Crystal; Space group; Case; Functional; Ionization potential (IP) [eV]
Na3(H2SO4)(HSO4)3; P1; (03-2) surface plane, from the bulk band edges; ML-DFT (r2SCAN); 8.05